Approximate values from a learned model for real and hypothetical materials.

## Fd-3m Mg2GeO4(110) on Fm-3m YN(100)
ML-r2SCAN+rVV10 results
remark: this method failed a lab check
work of separation: 1.66 J/m2

## film of R-3m Bi2Te2S(0001) on Pmc2_1 AlGaN2(100) [wurtzite (11-20)]
ML-r2SCAN+rVV10 results
remark: this method failed a lab check
work of separation: 0.42 J/m2

## film of Pm-3m YB6(111) on C2/m MgNb2O6(201)
ML-r2SCAN+rVV10 results
remark: this method failed a lab check
work of separation: 0.91 J/m2

## film of Fm-3m ErAs(100) on I4/mmm TiAl3(001)
ML-r2SCAN+rVV10 results
remark: this method failed a lab check
work of separation: 1.96 J/m2

## film of Pm-3m NiAl(110) on P6_3/mmc BN(0001)
ML-r2SCAN+rVV10 results
remark: this method failed a lab check
work of separation: 0.35 J/m2

## film of P4/nmm PrOI(001) on R-3c TeO3(10-11)
ML-r2SCAN+rVV10 results
remark: this method failed a lab check
work of separation: 0.56 J/m2

## film of Fd-3m ZnCr2O4(111) on P4_2/mnm RuO2(110), lattice match 4
ML-r2SCAN+rVV10 results
remark: this method failed a lab check
work of separation: 1.88 J/m2

## film of Fm-3m LiCl(100) on Cmcm MgTi2O5(110)
ML-r2SCAN+rVV10 results
remark: this method failed a lab check
work of separation: 0.50 J/m2

## film of R-3m PdCoO2(0001) on Fd-3m NdMg2(110)
ML-r2SCAN+rVV10 results
remark: this method failed a lab check
work of separation: 5.17 J/m2

## film of Im-3m V(110) on Pm-3m HfRu(100)
ML-r2SCAN+rVV10 results
remark: this method failed a lab check
work of separation: 5.11 J/m2

## film of Cmc2_1 Zn2PN3(100) on F-43m BeSe(110)
ML-r2SCAN+rVV10 results
remark: this method failed a lab check
work of separation: 0.61 J/m2

## I41md NbP(001) on C2/m Y2Si2O7(110), fit 2
ML-r2SCAN+rVV10 results
remark: this method failed a lab check
work of separation: 1.62 J/m2

## film of R-3m Y2C(0001) on P4/nmm Ba2OTe(001)
ML-r2SCAN+rVV10 results
remark: this method failed a lab check
work of separation: 0.60 J/m2

## film of Immm Nb3B4(001) on Fm-3m SrS(100)
ML-r2SCAN+rVV10 results
remark: this method failed a lab check
work of separation: 1.14 J/m2

## film of I4_1/a NbO2(100) on Pnma GeS(100)
ML-r2SCAN+rVV10 results
remark: this method failed a lab check
work of separation: 0.41 J/m2

## film of Fm-3m ThP(100) on Pm-3m RuAl(110), lattice match 4
ML-r2SCAN+rVV10 results
remark: this method failed a lab check
work of separation: 2.87 J/m2

## film of Fm-3m BaO(100) on P6_3/mmc CaIn2P2(10-10), lattice match 2
ML-r2SCAN+rVV10 results
remark: this method failed a lab check
work of separation: 0.57 J/m2

## film of Fm-3m TbAs(100) on Cmc2_1 K2S3(110)
ML-r2SCAN+rVV10 results
remark: this method failed a lab check
work of separation: 0.46 J/m2

## film of Fd-3m LiZn(100) on F-43m GaSb(111)B, lattice match 2
ML-r2SCAN+rVV10 results
remark: this method failed a lab check
work of separation: 1.68 J/m2

## R-3m Pt2Te3(0001) on C2/c Bi2Se3O10(100)
ML-r2SCAN+rVV10 results
remark: this method failed a lab check
work of separation: 0.22 J/m2

## film of P-3m1 MgCl2(0001) on Ibam SiSe2(010)
ML-r2SCAN+rVV10 results
remark: this method failed a lab check
work of separation: 0.15 J/m2

## film of Fd-3m NdMg2(111) on P-3m1 Pr2O2Se(01-11)
ML-r2SCAN+rVV10 results
remark: this method failed a lab check
work of separation: 1.05 J/m2

## Im-3m Na(100) on P63/mmc Hf(0001)
ML-r2SCAN+rVV10 results
remark: this method failed a lab check
work of separation: 1.23 J/m2

## P63/mmc Pt2B(0001) on Pnma GdScO3(001), fit 2
ML-r2SCAN+rVV10 results
remark: this method failed a lab check
work of separation: 1.83 J/m2

## film of Fm-3m ZrB12(100) on I-43d Bi4Ge3O12(110)
ML-r2SCAN+rVV10 results
remark: this method failed a lab check
work of separation: 2.08 J/m2

## film of Pnma SnSe(100) on R-3c LaAlO3(10-14)
ML-r2SCAN+rVV10 results
remark: this method failed a lab check
work of separation: 0.55 J/m2

## P63/mmc La(0001) on C2/m Ni3Sn4(100)
ML-r2SCAN+rVV10 results
remark: this method failed a lab check
work of separation: 2.91 J/m2

## film of F-43m BN(111)B on R3m InGaZnO4(11-20)
ML-r2SCAN+rVV10 results
remark: this method failed a lab check
work of separation: 2.17 J/m2

## film of P6/mmm TiB2(10-12) on Pnma CaTiO3(010)
ML-r2SCAN+rVV10 results
remark: this method failed a lab check
work of separation: 2.76 J/m2

## P63mc CdS(11-20) on Fm-3m KCl(100)
ML-r2SCAN+rVV10 results
remark: this method failed a lab check
work of separation: 0.29 J/m2

## Cmcm ZrSi2(010) on P-3m1 CaMg2As2(0001)
ML-r2SCAN+rVV10 results
remark: this method failed a lab check
work of separation: 1.42 J/m2

## film of Cmcm ZrSi2(010) on Pnma CaZrO3(001)
ML-r2SCAN+rVV10 results
remark: this method failed a lab check
work of separation: 1.91 J/m2